At the ML-r²SCAN level, La11Fe12Sn6Ir (space group C2/m) shows a Re ε_r at 633 nm wavelength of 3. At the ML-r²SCAN level, SrFeGe (space group P-6m2) shows a Re ε_r at 633 nm wavelength of 2. At the ML-r²SCAN level, CaIr₅P₂ (space group #71) shows a Re ε_r at 633 nm wavelength of 4. According to ML-r²SCAN, ScFeCoB₂ (space group #119) has a Re ε_r at 633 nm wavelength of -2. At the ML-r²SCAN level, Sc₆Al₅Pt (space group #65) shows a Re ε_r at 633 nm wavelength of -2. According to ML-r²SCAN, HfNbCo₂ (space group #42) has a Re ε_r at 633 nm wavelength of 1. At the ML-r²SCAN level, Ca₂Ag₃RuSn₄ (space group #115) shows a Re ε_r at 633 nm wavelength of -8. According to ML-r²SCAN, ZrNb₂Cu₁₀Ni₃Rh₂ (space group #107) has a Re ε_r at 633 nm wavelength of 2. At the ML-r²SCAN+rVV10 level, Y₂Ti₂Sb (space group #65) shows a Re ε_r at 633 nm wavelength of 3. At the ML-r²SCAN level, SrZnGe (space group #194) shows a Re ε_r at 633 nm wavelength of 7. At the ML-r²SCAN level, Mg₂Ni₅AlB₂ (space group #127) shows a Re ε_r at 633 nm wavelength of -4. According to ML-r²SCAN, BaCuGe (space group Pmn21) has a Re ε_r at 633 nm wavelength of 2. At the ML-r²SCAN level, LaPdPt2 (space group P4/mmm) shows a Re ε_r at 633 nm wavelength of 17. At the ML-r²SCAN level, HfMgAg2 (space group P4/mmm) shows a Re ε_r at 633 nm wavelength of -5. At the ML-r²SCAN level, GdV9Ni3Pd9 (space group I-4m2) shows a Re ε_r at 633 nm wavelength of -2. According to ML-r²SCAN, V₇Cr₁₅Mo₁₂ (space group #65) has a Re ε_r at 633 nm wavelength of 8. At the ML-r²SCAN level, Fe4Co3Pd2Rh9 (space group C2/m) shows a Re ε_r at 633 nm wavelength of -11. According to ML-r²SCAN, Pd₂MoSn₃ (space group #166) has a Re ε_r at 633 nm wavelength of 5. At the ML-r²SCAN level, Cr₂Pd₄Au₃ (space group #12) shows a Re ε_r at 633 nm wavelength of -5. According to ML-r²SCAN, PtPGe (space group #216) has a Re ε_r at 633 nm wavelength of 6. At the ML-r²SCAN level, FeIn₅Al₂ (space group #139) shows a Re ε_r at 633 nm wavelength of -20. According to ML-r²SCAN, SnRh₄Al₃ (space group #139) has a Re ε_r at 633 nm wavelength of 1. According to ML-r²SCAN, Sc₆Co₂C (space group #225) has a Re ε_r at 633 nm wavelength of 6. At the ML-r²SCAN level, Ba₂SrMg₃Sc₄Ni₂ (space group #38) shows a Re ε_r at 633 nm wavelength of -4. According to ML-r²SCAN, Sr₄MgSc₃Bi₅ (space group #63) has a Re ε_r at 633 nm wavelength of 10. At the ML-r²SCAN level, VPd₄Pt₄ (space group #139) shows a Re ε_r at 633 nm wavelength of -22. At the ML-r²SCAN level, LaNiAuGe₂ (space group #129) shows a Re ε_r at 633 nm wavelength of 2. At the ML-r²SCAN level, Sc₅Zn₆SiPt₄ (space group #10) shows a Re ε_r at 633 nm wavelength of -6. At the ML-r²SCAN level, ZrPdAs (space group #189) shows a Re ε_r at 633 nm wavelength of 8. According to ML-r²SCAN+rVV10, Hf₄AsTe₃ (space group #65) has a Re ε_r at 633 nm wavelength of 1. At the ML-r²SCAN level, Ru₅RhAl₆ (space group #71) shows a Re ε_r at 633 nm wavelength of -1. According to ML-r²SCAN+rVV10, Cu2Te3Se (space group C2/m) has a Re ε_r at 633 nm wavelength of -10.